Surrogate-model predictions for materials that may not exist (not calculations).

| Compound | Symmetry | Case | Functional | VBM depth below vacuum [eV] |
|---|---|---|---|---|
| germanium | #186 | (10$\bar{1}$2) surface, from the bulk band edges | ML-DFT-HSE06 | 4.78 |